Approximate values: calculated results with some random noise added.

Within approximate DFT (r2SCAN), the association energy for Si$_\text{In}^{+1}$ + O$_\text{i}^{+1}$ -> (Si$_\text{In}$–O$_\text{i}$)$^{+2}$ (positive means attraction) for the O self-interstitial next to Si incorporated on the In sublattice in bixbyite In$_2$O$_3$ (No. 206) comes to 0.8 eV.
The approximate hybrid DFT (HSE06) association energy for Fermi level at the valence band maximum (positive means attraction) for an Al vacancy defect next to Sc incorporated on the Al sublattice in wurtzite AlN (remark: Sc_Al–v_Al can rearrange into a lower defect; v_Al can rearrange into a lower defect) is -0.1 eV.
At the approximate PBE0 level, the association energy for C$_\text{O}^{0}$ + La$_\text{Hf}^{-1}$ -> (C$_\text{O}$–La$_\text{Hf}$)$^{-1}$ (positive means attraction) for La incorporated on the Hf sublattice next to C incorporated on the O sublattice in m-HfO$_2$ is 0.85 eV.
If you need the association energy for Fermi level at the valence band maximum (positive means attraction) for O incorporated on the S sublattice next to O incorporated on the S sublattice in 2H-MoS$_2$, approximate hybrid DFT (HSE06) gives about 0.4 eV.
For a system consisting of Mg incorporated on the Ti sublattice next to Al incorporated on the Ti sublattice in rutile (TiO$_2$) (remark: sensitive to the host's soft mode), the approximate hybrid DFT (HSE06) association energy for Al$_\text{Ti}^{0}$ + Mg$_\text{Ti}^{0}$ -> (Al$_\text{Ti}$–Mg$_\text{Ti}$)$^{0}$ (positive means attraction) is about 0.8 eV.
For P incorporated on the S sublattice next to Cl incorporated on the S sublattice in 2H-MoS$_2$, the association energy for Cl$_\text{S}^{+1}$ + P$_\text{S}^{-1}$ -> (Cl$_\text{S}$–P$_\text{S}$)$^{0}$ (positive means attraction) at the approximate DFT (r2SCAN) level of theory is 0.51 eV.
Applied to the H interstitial next to P incorporated on the Si sublattice in sinoite (Si$_2$N$_2$O), approximate PBE0 gives the association energy for P$_\text{Si}^{+1}$ + H$_\text{i}^{-1}$ -> (P$_\text{Si}$–H$_\text{i}$)$^{0}$ (positive means attraction) as about 2.06 eV.
